Within ML-r²SCAN with HSE06 band edges, P on Si's site in SiB3 (space group Imma) (remark: further charges may be stable) is found to have a transition level above valence band (+1/0) of 1.7 eV. Within ML-DD-RSH-CAM with spin-orbit coupling, Ra3Gd2Hf2O13 (radium gadolinium hafnium oxide) (space group #6) is found to have an estimated band gap of 6.2 eV. FeRuRhSb (iron ruthenium rhodium antimonide) (space group #216) was studied in ML-r²SCAN, where its shear modulus equals 56 GPa. The (102) face of TiFeCoSi (titanium iron cobalt silicide) (space group #123) was studied in an ML model of the study of adsorption in HSE06 (starting from r²SCAN's structures), where its adsorption energy of N by HSE06 equals -1.8 eV. amorphous Si0.84La0.16O1.92 was studied in ML-r²SCAN (remark: a learned potential made the glass), where its formation energy equals -3.0 eV/atom. Ca2AgIn intermetallic (space group #225) was studied in ML-r²SCAN, where its estimated band gap equals 0.0 eV. Within ML-r²SCAN, IrAsSe (space group #29) is found to have an estimated band gap of 1.4 eV. Within ML-HSE06, SrGaIO6 (space group #163) is found to have an estimated band gap of 4.7 eV. amorphous Al0.65B0.22Ti0.13O1.565 was studied in ML-r²SCAN+rVV10 (remark: a learned potential made the glass), where its formation energy equals -3.1 eV/atom. the YIr2–O-terminated diamond(001) interface was studied in ML-r²SCAN with HSE06 band edges (remark: this method failed a lab check), where its electron barrier equals 4.0 eV. Within ML-r²SCAN with HSE06 band edges, the ZrAs–AlGaN2(0001) interface (remark: this method failed a lab check) is found to have an electron barrier of 1.5 eV. La2TeCl2 (space group #166) was studied in ML-r²SCAN+rVV10, where its bulk modulus equals 27 GPa. Within ML-r²SCAN+rVV10 with HSE06 band edges, Fm-3m Cu(110) on Pna21 BiInO3(010), fit 2 (remark: this method failed a lab check) is found to have an electron barrier of 1.6 eV. Within ML-r²SCAN, MgZnAl2 intermetallic (space group #63) is found to have an estimated band gap of 0.0 eV. Within ML-r²SCAN, the RhSn–AlGaSb2(110) interface is found to have an interface energy of 0.4 J/m². the In0.125Al0.3125Ga0.5625P/SiGe (90.625% Ge) heterojunction (substrate: Ge0.9Sn0.1(001)) was studied in ML-HSE06 + spin-orbit coupling (remark: this method failed a lab check), where its hole barrier from the first layer into the second equals -0.9 eV.